# Predictions of a model fitted to DFT for materials that may not exist (not first-principles results)

Compound, Symmetry, System, Method, Remark, Result
tetragonal Mg2InIr, P4/mmm, -, ML-DFT (r2SCAN), -, shear modulus of elasticity 36.4 GPa
GaAs0.5625P0.4375/Si0.5Ge0.5 on GaAs(001), -, -, ML-HSE06 + spin-orbit coupling, this method failed a lab check, electron barrier from GaAs0.5625P0.4375 into Si0.5Ge0.5 -0.44 eV
Ra4In6O13, Iba2, "(010) surface, from the bulk band edges", ML-hybrid DFT (HSE06), -, ionization energy 5.92 eV
Sc3Rh3Ge2B, P-62m, -, ML-DFT (r2SCAN), -, shear modulus of elasticity 91 GPa
tetragonal PIrGe3, I4mm, -, ML-DFT (r2SCAN), -, shear modulus of elasticity 67 GPa
beta-SnB4O7, -, In atom occupying a Sn lattice site, ML-r²SCAN with HSE06 band edges, further charges may be stable, charge-state transition level (0/+) referenced to the VBM 1.35 eV
Re3Mn on amorphous Al2O3, -, -, ML-DFT (r2SCAN), a learned potential made the glass; this method failed a lab check, EWF 4.21 eV
monoclinic YTaO4, P21/c, "O diffusion via vacancies, ion charge: -2, path: the easiest", ML-HSE06 on a learned potential's paths, -, diffusion energy barrier 0.66 eV